| compound | space group | case | theory | ionization energy [eV] |
|---|---|---|---|---|
| K3CdH5 | I4/mcm | (100)-oriented surface, from the bulk band edges | ML-DFT (r2SCAN) | 3.8 |